{"compound": "amorphous lutetium hafnium oxide (Hf/(Lu+Hf) = 0.37)", "method": "ML-r2SCAN with HSE06's shift", "remark": "a learned potential made the glass; this method failed a lab check", "predicted Tauc gap [eV]": 5.38}